Zn3TeS2 (Fdd2, orthorhombic), tellurium-on-zinc antisite defect (Te_Zn) by ML-DD-RSH-CAM (remark: further charges may be stable) -> trap level Et − Ev (+/0) 1.2 eV
Sr4GeBi (P4/mmm, tetragonal) by ML-DFT (r2SCAN) -> G-modulus 17 GPa
β-Al1.25In0.25Ga0.5O3/β-Al1.25Ga0.75O3 on β-AlGaO3(001) by an ML model of a dielectric-dependent hybrid + spin-orbit coupling (remark: this method failed a lab check) -> barrier height for electrons going from β-Al1.25In0.25Ga0.5O3 to β-Al1.25Ga0.75O3 0.5 eV
NbGe2/AlN(0001) by ML-DFT (r2SCAN) -> interfacial energy 2.4 J m⁻²
AgCu2TaS4 (I-42m, tetragonal), Ag and Cu on each other's sites, charge: 0 by ML-DFT (r2SCAN) -> formation energy of a pair of neighbouring anti-site defects 0.2 eV
Ca2SnO4(101) covered by Ni3P(110) by ML-r2SCAN+rVV10 (remark: this method failed a lab check) -> work of separation (WoS) 1.3 J m⁻²
amorphous germanium tantalum oxynitride (Ta/(Ge+Ta) = 0.27, N/(N+O) = 0.11) by ML-r2SCAN+rVV10 (remark: a learned potential made the glass) -> formation energy per atom -1.9 eV atom⁻¹
YIr2(110) covered by monoclinic MoO2(10-1) by ML-r2SCAN+rVV10 (remark: this method failed a lab check) -> work of separation (WoS) 2.7 J m⁻²
Ti2NbCo3 (Immm) by ML-DFT (r2SCAN) -> predicted Eg 0.0 eV
Hf6Ta2Nb2Fe5Mo5 (P3m1) by ML-DFT (r2SCAN) -> G-modulus 78 GPa
YRhPt2Ge2(01-11) surface (P-3m1, trigonal) by an ML model of the study of adsorption in HSE06 (starting from r2SCAN+rVV10's structures) -> E_ads of CO (HSE06) -1.7 eV
PbZrO3/LaIn0.25Al0.75O3 heterojunction, strained to KSbO3 (001) by an ML model of a dielectric-dependent hybrid + spin-orbit coupling (remark: this method failed a lab check) -> barrier height for electrons going from PbZrO3 to LaAl0.75In0.25O3 2.1 eV
amorphous As83Ge17 oxide by ML-r2SCAN with HSE06's shift (remark: a learned potential made the glass; this method failed a lab check) -> predicted Tauc gap 4.3 eV
Cu2B2TeS3 (C2, monoclinic) by ML-hybrid DFT (HSE06) -> high-frequency dielectric constant 7.8
Ba2CaMnNiP2 (P-1) by ML-hybrid DFT (HSE06) -> predicted Eg 0.0 eV
AlVO3 (Pnma, orthorhombic) by ML-hybrid DFT (HSE06) -> predicted Eg 2.7 eV
Pt5Ga3 on diamond(001) by ML-DFT (r2SCAN) -> interfacial energy 4.0 J m⁻²
BiTh2TaO8 (I-42m) by ML-DFT (r2SCAN) -> εs 50
a-Si0.58B0.37Zn0.05O1.76 by ML-r2SCAN+rVV10 (remark: a learned potential made the glass) -> dens. 2.2 g/cm³
In2SiTe (I-42d), neutral Te vacancy, Te-rich by ML-DFT (r2SCAN) -> defect formation enthalpy ΔHf 2.8 eV
WSeS (P-3m1, trigonal), vacancy on the tungsten sublattice (V_W) by ML-r2SCAN+rVV10 with HSE06 band edges (remark: further charges may be stable) -> trap level Et − Ev (0/−) 0.5 eV
InP0.625As0.375/In0.6875Al0.125Ga0.1875P heterojunction, strained to GaSb (001) by ML-HSE06 + spin-orbit coupling (remark: this method failed a lab check) -> barrier height for holes going from InAs0.375P0.625 to In0.6875Al0.125Ga0.1875P 0.0 eV
rhombohedral InSe(0001) covered by Ti3Se4(11-20) by ML-r2SCAN+rVV10 with HSE06 band edges (remark: this method failed a lab check) -> electron injection barrier 0.0 eV
Cu2ZnSiS4 (I-42m, tetragonal) by ML-DD-r2SCANH -> predicted Eg 2.7 eV
MgSc2VCu2Se7 (Pmn21, orthorhombic), vacancy on the copper sublattice (v_Cu) by ML-hybrid DFT (HSE06) (remark: further charges may be stable) -> trap level Et − Ev (0/−) 0.1 eV
CdIr on amorphous Al2O3 by ML-DFT (r2SCAN) (remark: a learned potential made the glass; this method failed a lab check) -> gate electrode EWF 4.0 eV
Co3Cu5 (Pmmm, orthorhombic) by ML-DFT (r2SCAN) -> predicted Eg 0.0 eV
ordered HfIn0.5Ga0.5 (P4/mmm, tetragonal) by ML-DFT (r2SCAN) -> B0 115 GPa
TiSn7O16 (Immm, orthorhombic), cobalt-on-tin substitution (Co_Sn) by ML-r2SCAN with HSE06 band edges (remark: further charges may be stable) -> trap level Et − Ev (+/0) 0.7 eV
Y2MgZrO6 (P21/c) by ML-r2SCAN+rVV10 -> directionally averaged lattice thermal conductivity κl at 300 K for a monoisotopic composition (Peierls–Boltzmann equation, r2SCAN) 4 W/(m·K)
ZrPd7 (Fm-3m, cubic) by ML-DFT (r2SCAN) -> predicted Eg 0.0 eV
Mg2PN3(100) covered by KCl(100) by ML-r2SCAN+rVV10 (remark: this method failed a lab check) -> work of separation (WoS) 0.5 J m⁻²